| Formula | Theory | Remark | Valence offset (film less substrate) [eV] |
|---|---|---|---|
| orthorhombic LaGaO3(110) on rhombohedral RbNdS2(10-14) | ML-r2SCAN+rVV10 with HSE06 band edges | 4f levels left out | -2.01 |
| tetragonal CsN3(112) on orthorhombic Ba3P4(110) | ML-r2SCAN+rVV10 with HSE06 band edges | - | -2.80 |
| tetragonal Ca4As2O(101) on ilmenite-type CaSnO3(0001) | ML-r2SCAN+rVV10 with HSE06 band edges | - | 4.15 |
| pyrite-type RuTe2(100) on trigonal HfS2(0001) | ML-r2SCAN+rVV10 with HSE06 band edges | - | 0.77 |
| R-3m NaN3(01-12) on F-43m GaAs(110), fit 2 | ML-r2SCAN+rVV10 with HSE06 band edges | - | -2.63 |
| P21/c La2SiO5(100) on F-43m GaAs(111)A, fit 2 | ML-r2SCAN+rVV10 with HSE06 band edges | - | -3.53 |
| cubic ZrO2(111) on perovskite GdGaO3(100), coincidence cell 2 | ML-r2SCAN+rVV10 with HSE06 band edges | 4f levels left out | 0.60 |
| rhombohedral Ba3As2O8(01-15) on cubic BaSe(100) | ML-r2SCAN+rVV10 with HSE06 band edges | - | -2.73 |
| Pbca HfO2(001) on Fd-3m Ge(100) | ML-r2SCAN+rVV10 with HSE06 band edges | - | -4.60 |
| tetragonal Ag2BaGeS4(110) on rhombohedral NaScO2(0001) | ML-r2SCAN+rVV10 with HSE06 band edges | - | 1.45 |
| cubic InSb(111)B on rhombohedral BaSiF6(10-10), coincidence cell 2 | ML-r2SCAN+rVV10 with HSE06 band edges | - | 6.28 |
| P213 FeSi(110) on Pm-3m BaSnO3(100) | ML-r2SCAN+rVV10 with HSE06 band edges | - | 2.29 |
| F-43m ZnS(110) on P2/c Lu2WO6(100), fit 2 | ML-r2SCAN+rVV10 with HSE06 band edges | - | 2.20 |
| cubic SrTiO3(100) on cubic YN(100) | ML-r2SCAN+rVV10 with HSE06 band edges | - | -1.70 |
| monoclinic LaNbO4(010) on perovskite CaSnO3(100) | ML-r2SCAN+rVV10 with HSE06 band edges | - | 0.13 |
| trigonal Te(10-10) on cubic InP(110) | ML-r2SCAN+rVV10 with HSE06 band edges | - | 0.76 |
| trigonal SiO2(10-10) on cubic MgAl2O4(111) | ML-r2SCAN+rVV10 with HSE06 band edges | - | -0.89 |
| P4/nmm WO3(001) on I4/mmm Sr3Ti2O7(001) | ML-r2SCAN+rVV10 with HSE06 band edges | - | -1.71 |
| cubic Ge(111) on cubic ZnS(100), coincidence cell 2 | ML-r2SCAN+rVV10 with HSE06 band edges | - | 2.00 |
| trigonal MgBr2(0001) on tetragonal InGaAs2(100) [zincblende (110)], coincidence cell 2 | ML-r2SCAN+rVV10 with HSE06 band edges | - | -3.06 |
| hexagonal BeO(11-20) on cubic InAs(110), coincidence cell 2 | ML-r2SCAN+rVV10 with HSE06 band edges | - | -3.54 |
| rhombohedral BaTiO3(11-20) on cubic Cu3NbS4(110) | ML-r2SCAN+rVV10 with HSE06 band edges | - | -2.11 |
| Fm-3m CaO(100) on P42/mnm SnO2(110) | ML-r2SCAN+rVV10 with HSE06 band edges | - | 2.21 |
| perovskite YScO3(001) on hexagonal MoTe2(0001), coincidence cell 2 | ML-r2SCAN+rVV10 with HSE06 band edges | - | -1.42 |